Estimated by a model fitted to DFT

Crystal  Symmetry  System  Functional  Result
sapphire (Al₂O₃)  -  interstitial hydrogen atom neighboring a beryllium dopant on an aluminum site  ML-predicted HSE06  binding energy (positive if they attract) (Be_Al(-1) + H_i(-1) → Be_Al–H_i(-2)) -0.3 eV
wurtzite ZnO  P63mc  N on O's site next to interstitial Be  ML-predicted HSE06  binding energy (positive if they attract) (N_O(-1) + Be_i(+2) → N_O–Be_i(+1)) 1.8 eV
alpha-quartz SiO₂  P3₂21, No. 154  interstitial chromium atom neighboring a zinc dopant on a silicon site  surrogate HSE06  binding energy (positive if they attract) (Fermi level at the valence band's top) 1.91 eV
alpha-Ge  -  interstitial nitrogen atom neighboring a substitutional silicon impurity  ML-HSE06  binding energy (positive if they attract) (Si_Ge(0) + N_i(-1) → Si_Ge–N_i(-1)) 0.54 eV
zincblende SiC  -  zinc dopant on a silicon site neighboring a beryllium dopant on a silicon site  ML-estimated HSE06  binding energy (positive if they attract) (between neutral defects) 0.48 eV
monoclinic ZrO₂  -  yttrium dopant on a zirconium site neighboring a beryllium dopant on a zirconium site  ML-HSE06  binding energy (positive if they attract) (between neutral defects) 1.47 eV
cuprite Cu₂O  -  indium dopant on a copper site neighboring a calcium dopant on a copper site  ML-predicted HSE06  binding energy (positive if they attract) (Fermi level at the conduction band's bottom) -0.27 eV
wurtzite GaN  -  oxygen dopant on a nitrogen site neighboring an arsenic dopant on a gallium site  ML-HSE06  binding energy (positive if they attract) (As_Ga(+2) + O_N(+1) → As_Ga–O_N(+3)) -1.57 eV
A-type La₂O₃  -  interstitial carbon atom neighboring an oxygen vacancy defect  surrogate HSE06  binding energy (positive if they attract) (v_O(+2) + C_i(+4) → v_O–C_i(+6)) -0.96 eV
rhombohedral perovskite LaAlO₃  -  zinc dopant on an aluminum site neighboring a molybdenum dopant on a lanthanum site  ML-estimated HSE06  binding energy (positive if they attract) (Mo_La(+3) + Zn_Al(0) → Mo_La–Zn_Al(+3)) 0.34 eV
zincblende ZnSe  -  zirconium dopant on a zinc site neighboring a magnesium dopant on a zinc site  ML-estimated HSE06  binding energy (positive if they attract) (Mg_Zn(0) + Zr_Zn(+1) → Mg_Zn–Zr_Zn(+1)) 0.08 eV
cubic GaP  -  nitrogen dopant on a phosphorus site neighboring a cadmium dopant on a gallium site  surrogate HSE06  binding energy (positive if they attract) (Fermi level at the valence band's top) 0.41 eV
ordered Hf₀.₅Zr₀.₅O₂  Pc, No. 7  indium dopant on a zirconium site neighboring a barium dopant on a hafnium site, an ordered alloy  surrogate HSE06  binding energy (positive if they attract) (Ba_Hf(0) + In_Zr(-1) → Ba_Hf–In_Zr(-1)) 0.5 eV
monoclinic HfO2  P21/c  Lu on Hf's site next to Re on Hf's site  estimated HSE06  binding energy (positive if they attract) (Lu_Hf(-1) + Re_Hf(+1) → Lu_Hf–Re_Hf(0)) 0.31 eV
rutile GeO₂  -  oxygen vacancy defect neighboring a strontium dopant on a germanium site  ML-HSE06  binding energy (positive if they attract) (Sr_Ge(0) + v_O(+2) → Sr_Ge–v_O(+2)) 1.77 eV
wurtzite AlN  -  sulfur dopant on a nitrogen site neighboring a carbon dopant on an aluminum site  surrogate HSE06  binding energy (positive if they attract) (C_Al(-3) + S_N(+1) → C_Al–S_N(-2)) 3.73 eV